Compound & Space group & Functional & Maximum effective transverse piezoelectric coefficient e$_{31}$,f [C m⁻²] \\
\hline
SrCoF4 & Cc & ML-PBEsol+U & 1.00 \\
MnMoSe4 & P-6m2 & ML-r2SCAN+rVV10 and r2SCAN & 0.149 \\
Cs$_{2}$Sr$_{2}$TiNb$_{2}$O$_{10}$ & Fmm2 & ML-r2SCAN & 1.20 \\
BaFeAlO$_{4}$ & P2$_{1}$ & ML-r2SCAN+U and HSE06 & 0.62 \\